Approximate values: calculated results with some random noise added.

Q: What is the approximate HSE06 hybrid DFT (0/2−) thermodynamic transition level above the valence band edge for F on O's site next to N on O's site in hexagonal La2O3 (P-3m1)? A: about 4.95 eV.
Approximate r2SCAN meta-GGA | a complex of magnesium incorporated on the indium sublattice and molybdenum incorporated on the indium sublattice in bixbyite In2O3 (remark: at or just beyond a band edge in HSE06) | (+/0) thermodynamic transition level above the valence band edge | 1.8 eV
Applied to C on O's site next to a vacancy of O in monoclinic HfO2 (P21/c), approximate r2SCAN meta-GGA gives the (−/2−) thermodynamic transition level above the valence band edge as about 4.11 eV.
This section concerns a complex of hafnium incorporated on the silicon sublattice and a silicon antisite on the nitrogen site in beta-N4Si3 (P63/m), whose (−/2−) thermodynamic transition level above the valence band edge in approximate r2SCAN meta-GGA is 3.66 eV.
Method: approximate PBE0; property: (3+/+) thermodynamic transition level above the valence band edge; structure: a complex of a vacancy on the oxygen sublattice and hydrogen in an interstitial position in ZnO (zinc oxide) (remark: the atom fills the vacancy); value: about 1.55 eV.
If you need the (+/−) thermodynamic transition level above the valence band edge for a complex of a vacancy on the tellurium sublattice and hydrogen in an interstitial position in CdTe (cadmium telluride), approximate HSE06 hybrid DFT gives 1.8 eV.
